Machine-learning estimates, not calculations

| Crystal | Method | Remark | Result |
|---|---|---|---|
| orthorhombic Si2N2O(100) with a rhombohedral KLaTe2(0001) overlayer | ML-r2SCAN+rVV10 | - | interface separation energy 0.72 J m⁻² |
| Co2Si-type Ni2Ge(001) with a delafossite PtCoO2(0001) overlayer | ML-r2SCAN+rVV10 | - | interface separation energy 5.07 J m⁻² |
| triclinic Bi4O7(010) with a tetragonal MoSi2(110) overlayer | ML-r2SCAN+rVV10 | this method failed a lab check: work of separation | interface separation energy 1.1 J m⁻² |
| RuAl(110) on Ti-ended Ti2AlN(0001) (211 MAX structure) | ML-r2SCAN+rVV10 | this method has passed no lab check, and failed one on pairs that react | work of interfacial separation per unit area 5.39 J m⁻² |
| TiN(001)/Y2SiO5(001) interface | ML-r2SCAN+rVV10 | this method failed a lab check: a work of adhesion's change between two substrates | work of interfacial separation per unit area 0.97 J m⁻² |
| TiAl(101)/Si-terminated W5Si3(110) interface | ML-r2SCAN+rVV10 | this method has passed no lab check, and failed one on pairs that react | work of interfacial separation per unit area 3.33 J m⁻² |
| P42/mnm RuO2(101) on I-42m Cu2WS4(001) | ML-r2SCAN+rVV10 | this method failed a lab check: work of separation | interface separation energy 0.34 J m⁻² |
| yellow TlI(001) with a MgCu2-type YPt2(111) overlayer | ML-r2SCAN+rVV10 | this method failed a lab check: work of separation | interface separation energy 1.13 J m⁻² |
| monoclinic SrBi2O4(100) with a cubic Pd16S7(110) overlayer | ML-r2SCAN+rVV10 | this method failed a lab check: work of separation | interface separation energy 0.91 J m⁻² |
| face-centered cubic Pb(111) with a tetragonal CoPt(101) overlayer | ML-r2SCAN+rVV10 | - | interface separation energy 2.29 J m⁻² |
| Cmcm Fe3Al2Si4(010) on I4/mmm La2O2Te(103) | ML-r2SCAN+rVV10 | this method failed a lab check: work of separation | interface separation energy 1.47 J m⁻² |
| antifluorite Na2Te(111) with a cubic Pd13Te3(111) overlayer | ML-r2SCAN+rVV10 | this method failed a lab check: work of separation | interface separation energy 1.09 J m⁻² |
| Pbam Ru5Si3(010) on Fm-3m Al(100) | ML-r2SCAN+rVV10 | - | interface separation energy 3.75 J m⁻² |
| orthorhombic CdP2(110) with a tetragonal MgSiAs2(100) overlayer | ML-r2SCAN+rVV10 | - | interface separation energy 1.39 J m⁻² |
| cubic AlP(100) with a cubic FeCo(110) overlayer | ML-r2SCAN+rVV10 | this method failed a lab check: work of separation | interface separation energy 2.52 J m⁻² |
| I4/mmm Pt2Si(100) on Pnma CoB(210) | ML-r2SCAN+rVV10 | - | interface separation energy 3.24 J m⁻² |
| face-centered cubic Al(110) with a tetragonal YSi2(101) overlayer | ML-r2SCAN+rVV10 | - | interface separation energy 1.76 J m⁻² |
| body-centered cubic Li(110) with a hexagonal MgB2(0001) overlayer | ML-r2SCAN+rVV10 | - | interface separation energy 3.83 J m⁻² |
| hexagonal Cd(0001) with a trigonal Ti3O(10-11) overlayer | ML-r2SCAN+rVV10 | - | interface separation energy 2.62 J m⁻² |
| P4/mbm Hf3Ge2(100) on P6/mmm YSi2(10-11) | ML-r2SCAN+rVV10 | - | interface separation energy 2.6 J m⁻² |
| A-Nd2O3(0001) with a cubic Ba3SnO(111) overlayer | ML-r2SCAN+rVV10 | this method failed a lab check: work of separation | interface separation energy 1.2 J m⁻² |
| matlockite-type NdOCl(001) with an orthorhombic Ru5Si3(010) overlayer | ML-r2SCAN+rVV10 | this method failed a lab check: work of separation | interface separation energy 0.59 J m⁻² |
| orthorhombic PtSi(011) with a trigonal Co2AlSi2(0001) overlayer | ML-r2SCAN+rVV10 | - | interface separation energy 2.58 J m⁻² |
| cubic TiN(100) with a tetragonal SrGa4(103) overlayer | ML-r2SCAN+rVV10 | - | interface separation energy 0.95 J m⁻² |
| cubic LaZn(110) with an ε-Ni3N(11-21) overlayer | ML-r2SCAN+rVV10 | - | interface separation energy 3.25 J m⁻² |
| Pmmn Cu3Al(021) on R-3m NaRhO2(0001) | ML-r2SCAN+rVV10 | this method failed a lab check: work of separation | interface separation energy 0.91 J m⁻² |
| cubic Laves phase LuIr2(111) with a tetragonal CrO2(101) overlayer | ML-r2SCAN+rVV10 | - | interface separation energy 3.51 J m⁻² |
| tetragonal Cu2HgGeS4(110) with an orthorhombic YF3(010) overlayer | ML-r2SCAN+rVV10 | - | interface separation energy 0.26 J m⁻² |
| tetragonal Rb2HgO2(001) with a rhombohedral RbLaSe2(10-14) overlayer | ML-r2SCAN+rVV10 | - | interface separation energy 0.2 J m⁻² |
| cubic YPd3(110) with a cubic Pd3Sn(100) overlayer | ML-r2SCAN+rVV10 | - | interface separation energy 3.11 J m⁻² |
| rhombohedral GeSb2Te4(0001) with a cubic C(111) overlayer | ML-r2SCAN+rVV10 | - | interface separation energy 1.08 J m⁻² |
| tetragonal Cu2CdGeSe4(001) with a trigonal SrMg2Sb2(0001) overlayer | ML-r2SCAN+rVV10 | - | interface separation energy 0.71 J m⁻² |